| Crystal | Space group | System | Functional | Valence band maximum below the vacuum level [eV] |
|---|---|---|---|---|
| (110)-oriented ZnGeN2 surface | Pna21 | from the bulk band edges | ML-DFT-HSE06 | 6.98 |
| Ba3AlO4F | I4/mcm | (001) surface, from the bulk band edges | ML-DFT-r2SCAN | 3.13 |
| Na6AlAs3 | P63/m | (10-11) surface, from the bulk band edges | ML-DFT-HSE06 | 3.16 |
| (10-1)-oriented Ba2NiUO6 surface | P21/c | from the bulk band edges | ML-r2SCAN+U | 5.55 |
| Cs2NaGdHF5 | P3m1 | (10-10) surface, from the bulk band edges | ML-r2SCAN+U | 4.41 |
| (01-15)-oriented Ba2MgWO6 surface | R-3m | from the bulk band edges | ML-r2SCAN+U | 6.05 |
| (011)-oriented Sc2ZnS4 surface | Pnma | from the bulk band edges | ML-DFT-r2SCAN | 6.32 |
| Mn3Ga4Ti6S24 | P-1 | (001) surface, from the bulk band edges | ML-r2SCAN+U | 6.07 |
| (20-1)-oriented Mg3HgO4 surface | Cm | from the bulk band edges | ML-DFT-r2SCAN | 5.63 |
| (111)-oriented Ba4Mg2Mn5TeCl21 surface | Pm | from the bulk band edges | ML-DFT-HSE06 | 6.26 |
| (110)-oriented AgBSe2 surface | C2 | from the bulk band edges | ML-DFT-HSE06 | 5.61 |
| Cr5Nb2W2O18 | P-421m | (100) surface, from the bulk band edges | ML-DFT-HSE06 | 6.99 |